Machine-learning estimates, not calculations

With ML-r2SCAN+rVV10, we obtain for P4/mmm FePd(001) on Pm-3m FeCo(110) a W_sep of 5.54 J/m².
With ML-r2SCAN+rVV10, we obtain for P63/mmc Mg(0001) deposited on I4/mmm Pt2Si(112) a W_sep of 2.82 J/m².